1. Na2PtSe2 [Immm, orthorhombic], (010) facet, from the bulk band edges: ML-HSE06 electron affinity 3.88 eV